Predictions of a model fitted to DFT for real and hypothetical materials:

LaSi2Pd2 (space group I4/mmm), (116) surface | ML-r²SCAN | surface energy σ: 1.32 J/m^2
Sn22TiYBa8C32 (space group P1), (010) surface | ML-r²SCAN | surface energy σ: 0.52 J/m^2
Mg3Ga9Fe2Ir (space group I4/mmm), (114) surface | ML-r²SCAN | surface energy σ: 1.04 J/m^2
CuAl2Ir (space group I4/mmm), (111) surface | ML-r²SCAN | surface energy σ: 1.64 J/m^2
AlLaCaGeO6 (space group F-43m), (110) surface | ML-r²SCAN | surface energy σ: 1.57 J/m^2
Tl3La2O10H5 (space group Pmn21), (100) surface | ML-r2SCAN+rVV10 | surface energy σ: 0.83 J/m^2
Y3Rh8In (space group R3m), (10-17) surface | ML-r²SCAN | surface energy σ: 1.82 J/m^2
Al4SnSb2Te (space group I-42m), (211) surface | ML-r²SCAN | surface energy σ: 0.69 J/m^2
AlPd3La2 (space group P63/mmc), (20-21) surface | ML-PBEsol | surface energy σ: 1.16 J/m^2
CrGa16Pd7S32 (space group C2/m), (001) surface | ML-r2SCAN+rVV10 | surface energy σ: 0.30 J/m^2
Al2CaTe4 (space group I422), (312) surface | ML-r2SCAN+rVV10 | surface energy σ: 0.40 J/m^2
NdCuBr4 (space group I41/a), (121) surface | ML-r2SCAN+rVV10 | surface energy σ: 0.31 J/m^2
AgCu5Ba4 (space group Amm2), (001) surface | ML-r²SCAN | surface energy σ: 0.26 J/m^2
LaRuGeSi2 (space group I4mm), (110) surface | ML-r²SCAN | surface energy σ: 1.35 J/m^2
Mo12Al3CeN16 (space group P-1), (104) surface | ML-r²SCAN | surface energy σ: 2.01 J/m^2
SnInPd (space group F-43m), (110) surface | ML-r²SCAN | surface energy σ: 0.83 J/m^2